Machine-learning estimates, not calculations

Formula  Symmetry  Case  Theory  Remark  Result
low quartz (SiO$_{2}$)  -  Si-site Ag complexed with Si-site Ge (Ag$_\text{Si}$–Ge$_\text{Si}$)  surrogate HSE06  shallow levels aren't counted  (2-/-) charge transition level above the VBM 3.29 eV
bulk 2H-WSe$_{2}$  -  interstitial Cu (Cu$_\text{i}$) diffusion, q=0  surrogate HSE06  -  migration barrier 0.79 eV
Si-I  -  Na at a substitutional site complexed with Te at a substitutional site (Na$_\text{Si}$–Te$_\text{Si}$)  estimated HSE06  -  pair binding energy (n-type limit, E$_{F}$ = E$_{c}$, positive means attraction) 1.69 eV
w-AlN  -  N-site P complexed with an interstitial Li atom (P$_\text{N}$–Li$_\text{i}$)  ML-predicted HSE06  -  pair binding energy (E$_{F}$ = E$_{v}$ + E$_{g}$/2, positive means attraction) 0.18 eV
zinc-blende GaP  F-43m  K on Ga's site next to Nb on Ga's site  estimated HSE06  shallow levels aren't counted  (+/2+) charge transition level below the CBM 2.18 eV
tetragonal TiSrO$_{3}$  I4/mcm  Ti-site B complexed with Sr-site Zr (B$_\text{Ti}$–Zr$_\text{Sr}$)  surrogate HSE06  -  pair binding energy ((B$_\text{Ti}$-Zr$_\text{Sr}$)$^{2+}$ formed from B$_\text{Ti}^{0}$ + Zr$_\text{Sr}^{2+}$, positive means attraction) 0.17 eV
wurtzite GaN  P63mc  P on N's site next to interstitial K  surrogate HSE06  -  pair binding energy ((P$_\text{N}$-K$_\text{i}$)$^{+}$ formed from P$_\text{N}^{0}$ + K$_\text{i}^{+}$, positive means attraction) 0.18 eV
4H-SiC  -  C-site Mo complexed with Si-site Sn (Mo$_\text{C}$–Sn$_\text{Si}$)  ML-estimated HSE06  shallow levels aren't counted  (+/2+) charge transition level above the VBM 1.47 eV
θ-Al2O3  C2/m  Cl on O's site next to interstitial H  estimated HSE06  -  pair binding energy ((Cl$_\text{O}$-H$_\text{i}$)$^{2+}$ formed from Cl$_\text{O}^{+}$ + H$_\text{i}^{+}$, positive means attraction) -0.2 eV
BeO  P63mc  Ta migration by the interstitial mechanism, wurtzite, charge +2  ML-predicted r²SCAN  -  migration barrier 2.04 eV
cubic Y$_{2}$O$_{3}$  Ia$\bar{3}$  Y-site Ga complexed with Y-site Ge (Ga$_\text{Y}$–Ge$_\text{Y}$)  ML-predicted HSE06  shallow levels aren't counted  (3-/2-) charge transition level above the VBM 5.13 eV
zinc-blende ZnSe  F-43m  Na on Zn's site next to interstitial Fe  estimated HSE06  shallow levels aren't counted  (-/0) charge transition level above the VBM 2.07 eV
HfO2  Pca21  Na on Hf's site next to S on O's site  estimated HSE06  -  pair binding energy (neutral defects, positive means attraction) 3.99 eV
rutile GeO2  P42/mnm  La on Ge's site next to Y on Ge's site  ML-estimated HSE06  -  pair binding energy (neutral defects, positive means attraction) 0.81 eV
A-type La$_{2}$O$_{3}$  -  O-site As complexed with La-site Lu (As$_\text{O}$–Lu$_\text{La}$)  estimated HSE06  -  pair binding energy ((As$_\text{O}$-Lu$_\text{La}$)$^{-}$ formed from As$_\text{O}^{-}$ + Lu$_\text{La}^{0}$, positive means attraction) 0.42 eV
ZrHfO$_{4}$  Pc  Zr-site Al complexed with Zr-site B (Al$_\text{Zr}$–B$_\text{Zr}$), ordered mixed crystal  ML-predicted HSE06  -  pair binding energy ((Al$_\text{Zr}$-B$_\text{Zr}$)$^{2-}$ formed from Al$_\text{Zr}^{-}$ + B$_\text{Zr}^{-}$, positive means attraction) 0.36 eV